Approximate values from a learned model for possibly hypothetical materials (not calculations).

ML-r2SCAN+rVV10 predicts that GeSiSbS glass (atomic ratio Ge:Si:Sb:S = 30:6:27:37) (remark: a learned potential made the glass) has a density of 4.2 g/cm³.

ML-r2SCAN predicts that Ca<sub>2</sub>H<sub>3</sub>NO<sub>6</sub> (P-62m) (remark: without LO-TO splitting) has a top optical phonon of 3775 cm⁻¹.

ML-r2SCAN with HSE06's shift predicts that amorphous Sb32Ge29Se27Te12 (remark: a learned potential made the glass; this method failed a lab check) has an estimated Tauc gap of 0.5 eV.

ML-r2SCAN gives the (001) surface of Au<sub>4</sub>In<sub>2</sub>Pd (I4/mmm) a surface energy of 0.8 J/m².

ML-r2SCAN predicts that a largely disordered WY/alumina stack (remark: a learned potential made the glass) has a unrelaxed work of separation of 4.2 J/m².

ML-r2SCAN+rVV10 with HSE06 band edges gives Pt vacancy in PtPoSe4 (C2/m) (in the growth that favours it most) (remark: further charges may be stable) a formation energy with Fermi level in mid gap of 1.4 eV.

ML-r2SCAN predicts that the Sr_Sc–Sc_Sr double antisite in F<sub>8</sub>Sc<sub>2</sub>Sr (C2/m) (charge: 0) has an energy to exchange two nearby atoms of 1.9 eV.

ML-PBEsol with spin–orbit coupling predicts that Cu5ZnAl2 (I41/amd) has a resistivity at 300 K of 5 μΩ cm.

ML-r2SCAN gives the (116) surface of Ni5Ir4 (I4/mmm) a work function of 5.1 eV.

ML-r2SCAN+rVV10 predicts that Sn<sub>22.7</sub>Zr<sub>10.7</sub>O<sub>66.7</sub> glass (remark: a learned potential made the glass) has a formation energy of -2.3 eV/atom.

an ML model of a dielectric-dependent hybrid with spin–orbit coupling predicts that a K<sub>0.5</sub>Ag<sub>0.5</sub>Ta<sub>0.75</sub>Nb<sub>0.25</sub>O<sub>3</sub>/Pb<sub>0.5</sub>Sr<sub>0.5</sub>TiO<sub>3</sub> heterostructure on SrTiO<sub>3</sub>(001) (remark: this method failed a lab check) has a hole barrier from the first layer into the second of -0.8 eV.

ML-r2SCAN predicts that TiPdGe in contact with germanium(100) has an interface energy of 1.0 J/m².